Estimated by a model fitted to DFT

Calculations on I41/amd YSi2(103) on Immm Ti3B4(001) with surrogate r2SCAN+rVV10 yield a W$_{sep}$ of 2.92 J m⁻².